Machine-learning estimates, not calculations

baddeleyite (zirconia), substitutional In on the Zr site complexed with a Be interstitial defect / surrogate HSE06 / pairing energy (isolated defects minus complex) for neutral pair from neutral constituents 3.81 eV
zinc-blende ZnS, F interstitial defect complexed with a vanadium interstitial defect / ML-predicted HSE06 / pairing energy (isolated defects minus complex) for neutral pair from neutral constituents 3.18 eV
gallium antimonide, substitutional F on the Sb site complexed with substitutional Sn on the Ga site / surrogate HSE06 / pairing energy (isolated defects minus complex) for F_Sb^{0} + Sn_Ga^{+} ⇌ (F_Sb-Sn_Ga)^{+} 0.67 eV
germanium, substitutional Sn atom complexed with the Ge self-interstitial / ML-estimated HSE06 / pairing energy (isolated defects minus complex) for Sn_Ge^{0} + Ge_i^{0} ⇌ (Sn_Ge-Ge_i)^{0} 0.07 eV
bixbyite In2O3 (Ia-3), Cl on O's site next to Ta on In's site / ML-HSE06 / pairing energy (isolated defects minus complex) for Cl_O^{+} + Ta_In^{2+} ⇌ (Cl_O-Ta_In)^{3+} -0.98 eV
CaF2 (Fm-3m), Ge on Ca's site next to Hf on Ca's site / surrogate HSE06 (remark: shallow levels aren't counted) / transition level (4+/2+) above Ev 4.07 eV
indium phosphide, substitutional Ca on the In site complexed with substitutional Zn on the In site / ML-predicted HSE06 (remark: shallow levels aren't counted) / acceptor level (0/-) above Ev 0.1 eV
wurtzite GaN (P63mc), Si on Ga's site next to interstitial Co / surrogate HSE06 / pairing energy (isolated defects minus complex) for Si_Ga^{+} + Co_i^{2+} ⇌ (Si_Ga-Co_i)^{3+} -1.09 eV
monoclinic hafnium oxide, substitutional N on the O site complexed with substitutional Sn on the Hf site / ML-estimated HSE06 (remark: shallow levels aren't counted) / triple donor level (3+/2+) above Ev 1.4 eV
aluminum arsenide, V_As-mediated P_As diffusion, 1+ charge state / estimated r2SCAN / migration barrier 2.5 eV
silica (P3_221), V_O-mediated Te_O diffusion, α-quartz, 2- charge state / surrogate r2SCAN / migration barrier 4.93 eV
zinc oxide, substitutional I on the O site complexed with substitutional Li on the Zn site / ML-HSE06 (remark: shallow levels aren't counted) / triple donor level (3+/2+) above Ev 0.31 eV
β-gallium oxide (C2/m), substitutional Nb on the Ga site complexed with the O self-interstitial / surrogate HSE06 / pairing energy (isolated defects minus complex) for Nb_Ga^{+} + O_i^{-} ⇌ (Nb_Ga-O_i)^{0} 2.4 eV
4H-SiC (P63mc), B on Si's site next to K on Si's site / surrogate HSE06 / pairing energy (isolated defects minus complex) for B_Si^{-} + K_Si^{2-} ⇌ (B_Si-K_Si)^{3-} 0.19 eV
disilicon dinitride oxide (Cmc2_1), substitutional Al on the Si site complexed with substitutional As on the O site / surrogate HSE06 / pairing energy (isolated defects minus complex) for Al_Si^{-} + As_O^{0} ⇌ (Al_Si-As_O)^{-} -0.06 eV
rutile GeO2 (P42/mnm), Fe on Ge's site next to a vacancy of Ge / ML-predicted HSE06 / pairing energy (isolated defects minus complex) for neutral pair from neutral constituents 0.91 eV
silicon, Au interstitial migration, 1- charge state / estimated r2SCAN / migration barrier 0.58 eV
ordered Hf0.5Zr0.5O2 (Pc), substitutional Lu on the Zr site complexed with substitutional Sr on the Hf site, modeled as an ordered alloy / ML-estimated HSE06 (remark: shallow levels aren't counted) / transition level (-/3-) above Ev 1.44 eV
α-alumina (R-3c), substitutional Be on the Al site complexed with substitutional Y on the Al site / ML-estimated HSE06 / pairing energy (isolated defects minus complex) for neutral pair from neutral constituents 0.51 eV
tantalum nitride (P-6m2), V_Ta-mediated H_Ta diffusion, WC-type / ML-predicted r2SCAN / migration barrier 2.54 eV
alpha-beryllium oxide, substitutional F on the O site complexed with substitutional I on the O site / ML-HSE06 (remark: shallow levels aren't counted) / triple donor level (3+/2+) above Ev 0.09 eV
zircon-type hafnium silicate, substitutional Te on the O site complexed with a Hf vacancy / ML-HSE06 / pairing energy (isolated defects minus complex) for Te_O^{2+} + V_Hf^{0} ⇌ (Te_O-V_Hf)^{2+} 7.52 eV
titanium disilicide (Fddd), V_Si-mediated S_Si diffusion, C54 / estimated r2SCAN / migration barrier 0.97 eV
rhodium, V_Rh-mediated Ag_Rh diffusion / surrogate r2SCAN / migration barrier 1.84 eV